Properties predicted by machine learning (not first-principles results).

Calculations on the C6H6BrN5 (001) surface (P21, monoclinic) with ML-r²SCAN yield a surface energy of 0.07 J/m2. Calculations on Al2CaO6Si (Cc, monoclinic) with ML-r²SCAN and HSE06 yield an electronic part of the relative permittivity (εel) of 2.89. With ML-r²SCAN with HSE06 band edges, we obtain for Sn vacancy in CaSn2P2 (P63/mmc) (in the growth that favours it most) (remark: further charges may be stable) a midgap formation energy of 0.69 eV. Calculations on the (0001) face of Ba5Pd4Cu4 intermetallic (R-3m, rhombohedral) with ML-r²SCAN yield a work function of 2.42 eV.